Estimated by a model fitted to DFT

crystal; functional; remark; work of separation [J/m²]
Bi(01-12) grown on W5Si3(110); ML-estimated r2SCAN+rVV10; -; 2.2
CuSe2(001) grown on Sr2NBr(10-11); ML-estimated r2SCAN+rVV10; this method failed a lab check: work of separation; 1.2
Zr5Ge3(10-10) grown on WS2(0001); ML-estimated r2SCAN+rVV10; this method failed a lab check: work of separation; 1.7
TbZn(111) grown on ThCl4(100); ML-estimated r2SCAN+rVV10; this method failed a lab check: work of separation; 1.4
HgCdTe2(100) [zincblende (110)] grown on OsAl2(110); ML-estimated r2SCAN+rVV10; -; 1.5
Ni(001) on AlN(11−20) (wurtzite structure); ML-estimated r2SCAN+rVV10; this method failed its lab check; 2.5
YP(100) grown on MgF2(110); ML-estimated r2SCAN+rVV10; this method failed a lab check: work of separation; 0.5
PmPo(100) grown on NaH(100); ML-estimated r2SCAN+rVV10; this method failed a lab check: work of separation; 0.5